# Estimates from a network trained on simulations for possibly hypothetical materials (not first-principles results)

[ML-r²SCAN with HSE06's shift] amorphous Ge37As21Se42 (remark: a learned potential made the glass; this method failed a lab check): estimated Tauc gap = 0.96 eV
[ML-r²SCAN+U] Rh2FeCuO5 (Cmc21): electron effective mass = 8.9 electron masses
[ML-r2SCAN meta-GGA] Hf3Al (Pm-3m): bulk modulus = 115 GPa
[ML-r2SCAN meta-GGA] (001)-oriented Sn2PdBa2 surface (C2/c): work function = 2.72 eV
[ML-r2SCAN meta-GGA] Zn8PdY3 (R3m): formation energy = -0.41 eV per atom
[ML-r²SCAN+rVV10] Zn21K2Se22 (Cm) (remark: without LO-TO splitting): highest zone-center phonon = 251 cm⁻¹
[ML-r²SCAN+rVV10] (103)-oriented Cu2LiSbS4 surface (I-4): surface energy = 0.56 J/m²
[ML-r²SCAN+rVV10 with HSE06 band edges] CuYSrS3 (P21/m), sulfur antisite on the copper site (S_{Cu}), defect formation energy minimized over growth conditions (remark: further charges may be stable): formation energy with Fermi level in mid gap = 1.98 eV
[ML-r2SCAN meta-GGA] ULiCsF8 (I-4): shear modulus = 6.6 GPa
[ML-HSE06 hybrid DFT] NbKO2F2 (Cmmm): estimated band gap = 3.59 eV
[ML-r²SCAN+rVV10] Cd16Hg15PbO32 (C2/m): electron effective mass = 0.50 electron masses
[ML-r²SCAN+rVV10] AlLaSrSe4 (P3): bulk modulus = 44.8 GPa